Calculated results with some random noise added

[approximate HSE06] Al2O3, mobile interstitial S [+2], corundum: kinetic barrier to long-range diffusion (in all three dimensions) = 2.47 eV